Estimates from a network trained on simulations for known or invented materials (not calculations).

With ML-r2SCAN meta-GGA, we obtain for amorphous Al73Si19Ba8 oxide (remark: a learned potential made the glass) an ε_s of 8.0.

With ML-r2SCAN+rVV10, we obtain for V2Se in bilayer form (remark: this method failed a lab check) a separation work of 0.489 J/m².

Calculations on Pm-3m Ba3SnO(100) on Fm-3m LiCl(100) with ML-r2SCAN+rVV10 with HSE06 band edges (remark: this method failed a lab check) yield an n-type Schottky barrier height of 2.36 eV.

Calculations on monoclinic Sr5Y2 (C2/m) with ML-r2SCAN meta-GGA yield a formation energy from the elements of 0.11 eV/atom.

With ML-r2SCAN, without spin-orbit coupling, over all directions, we obtain for trigonal BaSbAsO6 (P312) an effective mass of electrons of 0.47 m₀.

With ML-r2SCAN and r2SCAN+rVV10, we obtain for tetragonal Ca4SbAsO (I4mm) an ε_∞ of 7.21.

With ML-r2SCAN meta-GGA, we obtain for LaPt2GeSb (P21/m) a compression modulus of 126 GPa.

With ML-r2SCAN meta-GGA, we obtain for Ga and Au on each other's sites in SrAuGa3 (Cmcm) (charge: 0) a close anti-site pair energy of 0.23 eV.

Calculations on cubic Zr9Mn2Zn3B11 (Ia-3) with ML-r2SCAN meta-GGA yield an electron-phonon resistivity at 300 K of 66 micro-ohm cm.

Calculations on the (001) surface of Zn4TeS3 (I-42m) with ML-r2SCAN+rVV10 yield an E_vac − E_VBM of 5.72 eV.

Calculations on ML arsenene on a Sn(100) electrode with ML-r2SCAN+rVV10 yield an unrelaxed work of separation W_sep of 0.40 J/m².

Calculations on triclinic La5Nd5As2P2Br18 (P-1) with ML-r2SCAN+rVV10 yield an effective mass (holes) of 2.84 m₀.

With ML-r2SCAN+rVV10, we obtain for the (100) tetragonal Cd2SnSiP4 surface (I-4) a surface energy σ of 1.00 J/m².

With ML-r2SCAN meta-GGA, we obtain for NbS on GaN(000-1) an interfacial energy of 0.86 J/m².

Calculations on the (100) orthorhombic BaZr2O5 surface (Cmcm) (from the bulk band edges) with ML-r2SCAN meta-GGA yield an E_vac − E_VBM of 5.30 eV.

With ML-HSE06 hybrid DFT, we obtain for rhombohedral CaZr(PO4)2 (R-3m) an ε_∞ of 2.94.

Calculations on a Pb3Ta electrode on a-SiO2 with ML-r2SCAN meta-GGA (remark: a learned potential made the glass) yield an unrelaxed work of separation of 0.04 J/m².

With ML-r2SCAN+rVV10, we obtain for rhombohedral ZrSnSe2 (R-3m) a formation energy from the elements of -1.03 eV/atom.

Calculations on V2IrC (R3m) with ML-r2SCAN meta-GGA yield an average linear thermal expansivity at T = 300 K of 6.5 ppm/K.

Calculations on a-Si0.42S0.58 with ML-r2SCAN+D3 (remark: a learned potential made the glass) yield an energy of formation of -0.50 eV/atom.

Calculations on Ca on P's site in InP (P63mc) with ML-HSE06 hybrid DFT (remark: further charges may be stable) yield a (+1/0) charge transition level above the VBM of 0.80 eV.

Calculations on triclinic La8Mn4In2Ge5 (P1) with ML-r2SCAN meta-GGA yield a Drude plasma frequency of 1.06 eV.

With ML-r2SCAN+U, we obtain for monoclinic Gd4Hf2NiAs2O16 (P21/c) a compression modulus of 180 GPa.

Calculations on the YIn3/Ge(110) interface with ML-r2SCAN with HSE06 band edges (remark: this method failed a lab check) yield an n-type Schottky barrier height of 0.50 eV.